Approximate values from a learned model (not simulated directly):

ClO<sub>5</sub>P (space group #1) / ML-r2SCAN+rVV10 / predicted VBM–CBM gap: 3.24 eV
lithium indium aluminum telluride Li<sub>2</sub>InAlTe<sub>4</sub> (space group #5), (102) surface plane / ML-r2SCAN+rVV10 / surface formation energy: 0.45 J/m2